Surrogate-model predictions

When a film of Nb(110) on CaCl2(110) is calculated with estimated r2SCAN+rVV10 (remark: this method failed a lab check: work of separation), the work of separation per unit area is 0.68 J/m2.
We ran estimated r2SCAN+rVV10 on the Fe(110)–MoC(10−10) (tungsten carbide type) interface (remark: this method has passed no lab check, and failed one on pairs that react) and found that its interface separation energy is 5.58 J/m2.
We ran estimated r2SCAN+rVV10 on a film of SrTe(100) on 4H SiC(11-20) and found that its work of separation per unit area is 0.74 J/m2.
We ran estimated r2SCAN+rVV10 on a film of Ta5Ge3(101) on Pd5B2(100) and found that its work of separation per unit area is 4.03 J/m2.
We ran estimated r2SCAN+rVV10 on a film of NbAs(101) on CrGeTe3(0001) (remark: this method failed a lab check: work of separation) and found that its work of separation per unit area is 0.74 J/m2.
When Pm-3m BaSnO3(110) on P4/nmm AgLaOS(102) is calculated with estimated r2SCAN+rVV10, the work of separation per unit area is 1.35 J/m2.
We ran estimated r2SCAN+rVV10 on Pcca BiGaO3(001) on Pm-3m Sr3BiN(100) and found that its work of separation per unit area is 1.39 J/m2.
When the Ni(001)–WSi2(001) (molybdenum disilicide type) interface is calculated with estimated r2SCAN+rVV10 (remark: this method has passed no lab check, and failed one on pairs that react), the interface separation energy is 4.93 J/m2.
When a film of Yb(111) on Ru(10-11) is calculated with estimated r2SCAN+rVV10, the work of separation per unit area is 3.33 J/m2.
When a film of ZrRu(110) on ThRh3(110) is calculated with estimated r2SCAN+rVV10, the work of separation per unit area is 4.43 J/m2.
We ran estimated r2SCAN+rVV10 on a film of V6Si5(010) on FePt(101) and found that its work of separation per unit area is 4.17 J/m2.
When a film of cubic CsPbBr3(100) on Cu2CdSiTe4(001) is calculated with estimated r2SCAN+rVV10, the work of separation per unit area is 0.36 J/m2.
When a film of SrMg(111) on Pd4Se(100) is calculated with estimated r2SCAN+rVV10, the work of separation per unit area is 3.5 J/m2.
We ran estimated r2SCAN+rVV10 on a film of LiTl(110) on VB2(10-11) and found that its work of separation per unit area is 1.79 J/m2.
We ran estimated r2SCAN+rVV10 on a film of HfSi2(021) on CuInSe2(101) (remark: this method failed a lab check: work of separation) and found that its work of separation per unit area is 1.03 J/m2.
We ran estimated r2SCAN+rVV10 on F-43m BeTe(110) on R-3m CdCl2(0001) and found that its work of separation per unit area is 0.17 J/m2.
We ran estimated r2SCAN+rVV10 on a film of cubic LaAlO3(110) on BaMg2As2(0001) and found that its work of separation per unit area is 1.18 J/m2.
We ran estimated r2SCAN+rVV10 on a film of ZrW2(110) on TaIr3(100) and found that its work of separation per unit area is 5.47 J/m2.
We ran estimated r2SCAN+rVV10 on Fm-3m Na2Te(111) on I-42m Cu2CdSiTe4(001) and found that its work of separation per unit area is 0.39 J/m2.
We ran estimated r2SCAN+rVV10 on a film of MgAl2O4(110) on orthorhombic BaTiO3(010) and found that its work of separation per unit area is 2.66 J/m2.
When Fm-3m Pt(110) on F-43m CdTe(100) is calculated with estimated r2SCAN+rVV10 (remark: this method failed a lab check: work of separation), the work of separation per unit area is 2.41 J/m2.
We ran estimated r2SCAN+rVV10 on a film of W2B(101) on Ge(100) (remark: this method failed a lab check: work of separation) and found that its work of separation per unit area is 3.24 J/m2.
When a film of Cu(111) on orthorhombic BaTiO3(100) is calculated with estimated r2SCAN+rVV10 (remark: this method failed a lab check: work of separation), the work of separation per unit area is 1.16 J/m2.
We ran estimated r2SCAN+rVV10 on a film of Cs2O(0001) on cubic BN(110) and found that its work of separation per unit area is 0.65 J/m2.